Q: What does ML-DFT-HSE06 give for LuScAl2O6 (Pmc21)?
A: The estimated bandgap energy is 6.8 eV.

Task: estimate the ML-DFT-HSE06 result for monoclinic Sm2SiO5 (P21/c) (remark: 4f levels left out).
Answer: estimated bandgap energy 6.4 eV

Task: estimate the ML-HSE06 with spin-orbit coupling result for orthorhombic Sb2O2(SeO3) (Aem2).
Answer: estimated bandgap energy 3.6 eV

Task: estimate the ML-DFT-HSE06 result for rhombohedral Sr3Sn5O15 (R-3m).
Answer: estimated bandgap energy 2.5 eV

Q: What does ML-DFT-HSE06 give for monoclinic ErYSeO6 (Pc) (remark: 4f levels left out)?
A: The estimated bandgap energy is 4.3 eV.

Q: What does ML-DFT-HSE06 give for orthorhombic Rb2LiCa33Al4P29 (Iba2)?
A: The estimated bandgap energy is 1.5 eV.

Q: What does ML-DFT-HSE06 give for cubic TiW2O8 (P213)?
A: The estimated bandgap energy is 4.5 eV.

Q: What does ML-DFT-HSE06 give for triclinic CuMnTeO4F2 (P1)?
A: The estimated bandgap energy is 2.6 eV.

Task: estimate the ML-DFT-HSE06 result for monoclinic Rb2Cu2Si3S8 (C2).
Answer: estimated bandgap energy 3.3 eV

Q: What does ML-DD-r2SCANH with spin-orbit coupling give for AgNaGeZnI6 (C2)?
A: The estimated bandgap energy is 3.2 eV.

Task: estimate the ML-DFT-HSE06 result for Bi2Ga4O9 (Pbam).
Answer: estimated bandgap energy 4.3 eV

Task: estimate the ML-DFT-HSE06 result for Cs2BaNa2Sb2 (R-3).
Answer: estimated bandgap energy 1.4 eV